Surrogate-model predictions

Crystal  Symmetry  System  Method  Remark  Result
monoclinic HfO2  P21/c  S_{O}-Y_{Hf} pair  ML-hybrid DFT (HSE06)  shallow levels aren't counted  E(+/−) - E_VBM 2.29 eV
alpha-Al2O3  -  Ca_{Al}-Sn_{Al} pair  ML-estimated hybrid DFT (HSE06)  shallow levels aren't counted  E(2+/+) - E_VBM 0.32 eV
β-Ga2O3  C2/m  Al_{Ga}-Mn_{Ga} pair  ML-predicted hybrid DFT (HSE06)  shallow levels aren't counted  E(0/−) - E_VBM 2.75 eV
monoclinic ZrO2  -  Sc_{Zr}-W_{Zr} pair  ML-predicted hybrid DFT (HSE06)  shallow levels aren't counted  E(0/−) - E_VBM 3.74 eV